Estimates from a network trained on simulations for real and hypothetical materials (not simulated directly)

With ML-hybrid DFT (HSE06), we obtain for N on Cs's site in Cs2KRh(CN)6 (space group P21/c) (remark: further charges may be stable) a (−1/0) level relative to the valence band maximum of 4.4 eV.
With ML-DD-RSH-CAM, we obtain for the point defect C_O in K6Si2O7 (space group P2_1/c) (remark: further charges may be stable) a (−1/0) level relative to the valence band maximum of 5.7 eV.